Properties predicted by machine learning (not calculations).

ML-r²SCAN gives Cs1 Ho2 Pt2 Sb2 Sm63 (P6₃/mmc) an absorptive part ε2 of the complex permittivity for 633 nm light of 21.

ML-r²SCAN shifted to the HSE06 gap predicts that Ba3 Mo2 O22 Si5 Zn3 (P1̄) has an ideal solar conversion efficiency of a 0.5 micron thick PV cell without phonon-assisted absorption of 0 %.